These calculated values have been blurred a little, so none is exact.

The valence-band offset (MoSi2N4 minus PtS2) for the 2D heterostructure PtS2/MoSi2N4 (remark: this method failed a lab check: barrier for holes), according to approximate r²SCAN+rVV10 with HSE06 band edges, is 0.78 eV.
For a system consisting of the 2D heterostructure WSeTe/CdPSe3 (remark: this method failed a lab check: barrier for holes), the approximate r²SCAN+rVV10 with HSE06 band edges valence-band offset (CdPSe3 minus WSeTe) is about -1.6 eV.
The approximate r²SCAN+rVV10 with HSE06 band edges value of the valence-band offset (SnSe2 minus BiOBr) for the 2D heterostructure BiOBr/SnSe2 (remark: this method failed a lab check: barrier for holes) is 1.3 eV.
Within the approximate r²SCAN+rVV10 with HSE06 band edges approximation, the valence-band offset (HfSe3 minus SrFI) for the 2D heterostructure SrFI/HfSe3 (remark: this method failed a lab check: barrier for holes) takes the value about 1.41 eV.
The table lists the approximate r²SCAN+rVV10 with HSE06 band edges valence-band offset (PtSe2 minus WSSe) for the 2D heterostructure WSSe/PtSe2 (remark: this method failed a lab check: barrier for holes) as -0.5 eV.
